Machine-learning estimates, not calculations

P63/mmc Os(10-11) on P-3m1 PtSe2(0001) by ML-predicted r²SCAN+rVV10 => ideal work of separation 2 J m⁻²
SrMg(110) [Pm-3m] deposited on niobium ditelluride (20-1) [C2/m] by ML-predicted r²SCAN+rVV10 => ideal work of separation 1.41 J m⁻²
lanthanum dihydride (111) [Fm-3m] deposited on ThRh3(100) [Pm-3m] by ML-predicted r²SCAN+rVV10 => ideal work of separation 3.52 J m⁻²
Au(111) on SnO2-ended BaSnO3(001) (cubic perovskite structure) by ML-predicted r²SCAN+rVV10 (remark: this method failed a lab check: a work of adhesion's change between two substrates) => ideal work of separation 0.99 J m⁻²
AuSn(10-11) [P6_3/mmc] deposited on yttrium monoselenide (100) [Fm-3m] by ML-predicted r²SCAN+rVV10 => ideal work of separation 1.35 J m⁻²
hafnium(0001) [P6_3/mmc] deposited on rhodium(110) [Fm-3m] by ML-predicted r²SCAN+rVV10 => ideal work of separation 6.28 J m⁻²
La2TiO5(100) [Pnma] deposited on yttrium platinum antimonide (110) [F-43m] by ML-predicted r²SCAN+rVV10 => ideal work of separation 1.27 J m⁻²
holmium monosulfide (100) [Fm-3m] deposited on copper antimony disulfide (001) [Pnma] by ML-predicted r²SCAN+rVV10 (remark: this method failed a lab check: work of separation) => ideal work of separation 1.32 J m⁻²
potassium niobate (010) [Amm2] deposited on calcium zirconate (100) [Pnma] by ML-predicted r²SCAN+rVV10 => ideal work of separation 2.7 J m⁻²
LaRu2(111) [Fd-3m] deposited on vanadium(110) [Im-3m] by ML-predicted r²SCAN+rVV10 => ideal work of separation 3.41 J m⁻²
potassium tetrachloropalladate(II) (100) [P4/mmm] deposited on copper indium diselenide (101) [I-42d] by ML-predicted r²SCAN+rVV10 => ideal work of separation 0.21 J m⁻²
P63/mmc MoS2(0001) on Pnnm RuSb2(010) by ML-predicted r²SCAN+rVV10 => ideal work of separation 0.33 J m⁻²
tungsten disilicide (001) [I4/mmm] deposited on HfRu(110) [Pm-3m] by ML-predicted r²SCAN+rVV10 => ideal work of separation 4.43 J m⁻²
zirconium disilicide (001) [Cmcm] deposited on disilicon dinitride oxide (100) [Cmc2_1] by ML-predicted r²SCAN+rVV10 (remark: this method failed a lab check: work of separation) => ideal work of separation 2.63 J m⁻²
cobalt(10-11) [P6_3/mmc] deposited on dititanium oxide (0001) [P-3m1] by ML-predicted r²SCAN+rVV10 => ideal work of separation 5.49 J m⁻²
ditantalum nitride (0001) [P-31m] deposited on hafnium ditelluride (0001) [P-3m1] by ML-predicted r²SCAN+rVV10 => ideal work of separation 1.57 J m⁻²
phosphorus(010) [Cmce] deposited on sodium chloride (110) [Fm-3m] by ML-predicted r²SCAN+rVV10 => ideal work of separation 0.25 J m⁻²
CuMnAs(100) [P4/nmm] deposited on BaPdS2(110) [Cmcm] by ML-predicted r²SCAN+rVV10 (remark: this method failed a lab check: work of separation) => ideal work of separation 1.26 J m⁻²
thorium monoselenide (100) [Fm-3m] deposited on cadmium sulfide (10-10) [P6_3mc] by ML-predicted r²SCAN+rVV10 (remark: this method failed a lab check: work of separation) => ideal work of separation 0.8 J m⁻²
rhodium(001)/hafnium carbide (001) (rock salt structure) by ML-predicted r²SCAN+rVV10 (remark: this method has passed no lab check, and failed one on pairs that react) => ideal work of separation 3.87 J m⁻²
titanium disilicide (111) [Fddd] deposited on zirconium molybdate (001) [C2/c] by ML-predicted r²SCAN+rVV10 (remark: this method failed a lab check: work of separation) => ideal work of separation 0.85 J m⁻²
niobium(110)/Ta-terminated ditantalum nitride (10−11) (ε-Fe2N structure) by ML-predicted r²SCAN+rVV10 (remark: this method has passed no lab check, and failed one on pairs that react) => ideal work of separation 4.48 J m⁻²
ruthenium(0001) [P6_3/mmc] deposited on ScRh3(100) [Pm-3m] by ML-predicted r²SCAN+rVV10 => ideal work of separation 4.87 J m⁻²
Fm-3m Pt(111) on P-31m InSiTe3(0001) by ML-predicted r²SCAN+rVV10 (remark: this method failed a lab check: work of separation) => ideal work of separation 1.33 J m⁻²